- Nb7Mn6 in R-3m, rhombohedral: ML-DFT (r2SCAN) largest spin moment within a sphere 2.92 μB
- KBa2FeGe2Se8 in P-3m1, trigonal: ML-r²SCAN+U Young's modulus 35.7 GPa